Neither calculated nor measured, every value below is a machine-learned model's estimate of what the named method would find. Some random noise has been added.

In this work, the work of separation after relaxation for Na(110) on Sc2O3(110) (bixbyite structure) with 1.2e15 atoms/cm² of H where the two meet (remark: not checked against measurements) at the estimated r2SCAN level is 0.9 J/m2.
Applied to substitutional Zn on the Si site paired with the As-on-N substitution at nearest-neighbour distance in β-Si3N4, estimated HSE06 gives the defect-pair binding energy (all species neutral, positive for attraction) as 2.74 eV.
For substitutional As on the Ge site as a nearest neighbour of an extra vanadium atom between lattice sites in GeO2 (P3121), the association energy (energy released on pairing, with all species neutral) expected from estimated HSE06 is 1.98 eV.
Checked the estimated r2SCAN relaxed work of separation (cost per unit area of detaching the film, with the impurity on the more favourable face) for a film of Au(111) on Si-ended La2SiO5(010) (X1 oxyorthosilicate structure) with an amount of Cr equivalent to 1/3 ML at the interface (remark: not checked against measurements) and got 1.01 J/m².
When the Ta(110)/AlF3(11-20) (rhombohedral trifluoride structure) junction incorporating F at an areal density of 11.6 nm^-2 (remark: not checked against measurements) is treated with estimated r2SCAN, the work of separation (relaxed separated slabs minus the joined interface, per unit area, with the impurity on its preferred side) is about 0.3 J/m2.
For the film-substrate work of separation (including relaxation, with the impurity remaining on the surface where it is more stable) of an overlayer of Ag(001) on TiN(001) (rock salt structure) with 5.0e14 atoms/cm² of Cl at the buried interface (remark: not checked against measurements), estimated r2SCAN yields 0.60 J/m².
